* crystalline NbW deposited on a-Al₂O₃, interfacial oxygen 4.5 nm⁻²: ML-r2SCAN meta-GGA (remark: a learned potential made the glass; this method failed a lab check) effective work function 4.31 eV